YCuTeS in P21/c, H in an interstitial position, in the growth limit that most favours this defect by ML-r²SCAN with HSE06 band edges (remark: further charges may be stable) → defect formation energy with EF halfway between the VBM and CBM 1.74 eV
CdGaSbTe in R3m, Ce atom occupying a Cd lattice site, in the growth limit that most favours this defect by ML-r²SCAN+rVV10 with HSE06 band edges (remark: further charges may be stable) → defect formation energy with EF halfway between the VBM and CBM 1.85 eV
YAl3N4 in Cm, Ni on Al's site by an ML model of the study of a defect (r²SCAN, against HSE06's band edges) (remark: further charges may be stable) → formation energy of the defect with the Fermi level at mid-gap, under growth conditions that favour it 2.11 eV
C6H4KN3O3S in P212121, Ba atom occupying a K lattice site, in the growth limit that most favours this defect by ML-r²SCAN with HSE06 band edges (remark: further charges may be stable) → defect formation energy with EF halfway between the VBM and CBM 1.04 eV
Ba4In2Te2Se5 in P4/mbm, Sn atom occupying an In lattice site by an ML model of the study of a defect (r²SCAN+rVV10, against HSE06's band edges) (remark: further charges may be stable) → formation energy of the defect with the Fermi level at mid-gap, under growth conditions that favour it 0.47 eV
BaErAgSe3 in Cmcm, Ba on Ag's site, in the growth that favours it most by ML-r²SCAN with HSE06 band edges (remark: further charges may be stable) → defect formation energy with EF halfway between the VBM and CBM 4.37 eV
Cd2SbTe2AsSe2Cl2 in P-1, Sb on Cd's site, in the growth that favours it most by ML-r²SCAN with HSE06 band edges (remark: further charges may be stable) → defect formation energy with EF halfway between the VBM and CBM 0.52 eV
ordered Ga0.25In0.75N in P-1, N-on-Ga antisite defect, in the growth limit that most favours this defect by ML-r²SCAN with HSE06 band edges (remark: further charges may be stable) → defect formation energy with EF halfway between the VBM and CBM 4.86 eV